These calculated values have been blurred a little, so none is exact

{"compound": "cubic copper(I) oxide", "space_group": "Pn-3m, no. 224", "system": "Zn_Cu-Zn_Cu", "method": "approximate HSE", "remark": "the host may rearrange around Zn_Cu–Zn_Cu(-1)", "acceptor ionization energy (0/−) [eV]": 1.81}
{"compound": "α-aluminum oxide", "space_group": "R-3c, no. 167", "system": "Si_Al-Ti_Al", "method": "approximate HSE", "(2+/+) double donor level above the valence band [eV]": 3.72}
{"compound": "bixbyite indium(III) oxide", "system": "C_O-Sn_In", "method": "approximate HSE", "remark": "C_O–Sn_In(+7) has rearranged away from the named sites; C_O–Sn_In(+7) may not be converged; C_O–Sn_In(+5) may not be converged", "(7+/5+) transition level above the valence band [eV]": 0.65}
{"compound": "zircon-type ZrSiO4", "system": "La_Zr-N_O", "method": "approximate HSE", "acceptor ionization energy (0/−) [eV]": 1.98}
{"compound": "cubic yttria", "space_group": "Ia-3, no. 206", "system": "point defect Vac_O", "method": "approximate HSE", "(2+/+) double donor level above the valence band [eV]": 3.1}
{"compound": "hexagonal boron nitride", "system": "C_B-N_B", "method": "approximate HSE", "remark": "some electrons of C_B–N_B(-2) may be the host's own", "(−/2−) double acceptor level above the valence band [eV]": 5.23}
{"compound": "monoclinic hafnia", "system": "C_O-Ti_Hf", "method": "approximate HSE", "remark": "C_O–Ti_Hf(+6) may not be converged", "(6+/4+) transition level above the valence band [eV]": 1.96}
{"compound": "orthorhombic disilicon dinitride oxide", "space_group": "Cmc2_1, no. 36", "system": "O_N-Vac_N", "method": "approximate HSE", "remark": "O_N–v_N(-4) may not be converged; at or just beyond a band edge in HSE06", "(2−/4−) transition level above the valence band [eV]": 6.98}
{"compound": "cubic carbon", "space_group": "Fd-3m, no. 227", "system": "B_C-Si_C", "method": "approximate HSE", "(+/0) donor level above the valence band [eV]": 1.05}
{"compound": "rutile SnO2", "space_group": "P42/mnm", "system": "Ga on Sn's site next to Zn on Sn's site", "method": "approximate HSE", "(2−/3−) triple acceptor level above the valence band [eV]": 2.37}
{"compound": "low quartz (silica)", "system": "Mg_Si-S_O", "method": "approximate HSE", "acceptor ionization energy (0/−) [eV]": 4.14}
{"compound": "α-quartz germania", "space_group": "P3_121, no. 152", "system": "Vac_Ge-H_i", "method": "approximate HSE", "remark": "v_Ge–H_i(+1) can rearrange into a lower defect; v_Ge–H_i can rearrange into a lower defect", "(+/0) donor level above the valence band [eV]": 2.26}
{"compound": "diamond cubic Si", "space_group": "Fd-3m", "system": "In on Si's site next to a vacancy of Si", "method": "approximate HSE", "(+/0) donor level above the valence band [eV]": 0.58}
{"compound": "4H-silicon carbide", "space_group": "P6_3mc, no. 186", "system": "S_C-S_C", "method": "approximate HSE", "(3+/2+) triple donor level above the valence band [eV]": 1.45}
{"compound": "monoclinic HZO", "space_group": "Pc, no. 7", "system": "Sc_Hf-Y_Zr, atomically ordered alloy", "method": "approximate HSE", "remark": "the host may rearrange around Sc_Hf–Y_Zr(+1)", "(+/0) donor level above the valence band [eV]": 0.5}
{"compound": "tetragonal hafnium silicate", "space_group": "I4_1/amd, no. 141", "system": "Vac_Hf-H_i", "method": "approximate HSE", "remark": "the host may rearrange around v_Hf–H_i(+1)", "(+/−) transition level above the valence band [eV]": 0.56}
{"compound": "zinc blende cadmium telluride", "space_group": "F-43m, no. 216", "system": "Ag_Cd-Vac_Cd", "method": "approximate HSE", "remark": "Ag_Cd–v_Cd can rearrange into a lower defect", "acceptor ionization energy (0/−) [eV]": -0.06}
{"compound": "zinc blende ZnS", "space_group": "F-43m, no. 216", "system": "point defect Vac_S", "method": "approximate HSE", "(−/2−) double acceptor level above the valence band [eV]": 3.78}